HfW2 on a zinc selenide (001) substrate
functional: ML-r2SCAN with HSE06 band edges
remark: this method failed a lab check
n-type Schottky barrier: 1.10 eV

antimony on an aluminum antimonide (110) substrate
functional: ML-r²SCAN
interfacial energy σ: 0.58 J m⁻²

Ti8NH2 (space group P-3m1)
functional: ML-r²SCAN
estimated electronic band gap: 0.00 eV

HfMo2 on a zinc oxide (000-1) substrate
functional: ML-r²SCAN
interfacial energy σ: -3.87 J m⁻²